# Learned estimates of DFT results for known or invented materials (not first-principles results)

Ba₂Pt₂Pb (space group P4/mbm, no. 127); ML-r²SCAN; estimated band gap with spin-orbit coupling 0.00 eV
LaPdPt (space group Imma, no. 74); ML-r²SCAN; estimated band gap with spin-orbit coupling 0.00 eV
Zn₂Sb (space group Pnma, no. 62); ML-r²SCAN+rVV10; estimated band gap with spin-orbit coupling 0.00 eV
Sr₄LaTe₅ (space group I4/mmm, no. 139); ML-HSE06; estimated band gap with spin-orbit coupling 0.02 eV
BiPTeSe2 (space group P21/c); ML-HSE06+D3; estimated band gap with spin-orbit coupling 0.66 eV
Cu2MgSnSe4 (space group P-42m); ML-r²SCAN+rVV10; estimated band gap with spin-orbit coupling 0.04 eV
Be3Al2Te6 (space group R3); ML-HSE06; estimated band gap with spin-orbit coupling 2.19 eV
Y2Ni4Sn3Ga (space group P-4m2); ML-r²SCAN; estimated band gap with spin-orbit coupling 0.00 eV
Ba₈SrAuN₆ (space group P2/m, no. 10); ML-r²SCAN+rVV10; estimated band gap with spin-orbit coupling 0.00 eV
Ba₂Cd₂Co₃ (space group C2/m, no. 12); ML-HSE06; estimated band gap with spin-orbit coupling 0.04 eV
Ca(SeH)I (space group P6₃mc, no. 186); ML-HSE06; estimated band gap with spin-orbit coupling 4.22 eV
YMg₂PtSn (space group I4mm, no. 107); ML-r²SCAN; estimated band gap with spin-orbit coupling 0.00 eV